ML-estimated stiffness coefficient C11 [Ni$_2$YAs$_2$C] = 274 gigapascals
Exercise 4. Use the fact that the ML-estimated enthalpy of formation of VNa$_3$HOF$_7$ is -2.68 eV/atom.